Values estimated by a neural network for known or invented materials (not simulated directly):

| crystal | functional | remark | E_form [eV atom⁻¹] |
|---|---|---|---|
| amorphous Mg78Sb22 oxide | ML-r²SCAN | a learned potential made the glass | -2.54 |
| amorphous Ge25As17Se58 | ML-r²SCAN+D3 | a learned potential made the glass | -0.12 |
| amorphous germanium-silicon-tellurium (14 at.% Ge, 10 at.% Si and 76 at.% Te) | ML-r²SCAN+D3 | a learned potential made the glass | 0.06 |
| amorphous germanium-arsenic-selenium (6 at.% Ge, 22 at.% As and 72 at.% Se) | ML-r²SCAN+D3 | a learned potential made the glass | -0.03 |
| amorphous Si91Ta9 oxide | ML-r²SCAN | a learned potential made the glass | -2.92 |
| amorphous Y18Ta10.1Si7.9O56.4N7.7 | ML-r²SCAN | a learned potential made the glass | -3.12 |
| amorphous Y14.3Al12.1Si11.3O62.3 | ML-r²SCAN | a learned potential made the glass | -3.34 |
| amorphous Al55Si22Ta12Ti11 oxide | ML-r²SCAN | a learned potential made the glass | -3.05 |
| amorphous Ga37.3La6.6O36.4N19.6 | ML-r²SCAN | a learned potential made the glass | -1.87 |
| amorphous As21Sb9Se70 | ML-r²SCAN+D3 | a learned potential made the glass | -0.02 |
| amorphous germanium-antimony-selenium (34 at.% Ge, 25 at.% Sb and 41 at.% Se) | ML-r²SCAN+D3 | a learned potential made the glass | -0.06 |
| amorphous Ti41Si33Sc26 oxynitride with 18% N | ML-r²SCAN | a learned potential made the glass | -2.76 |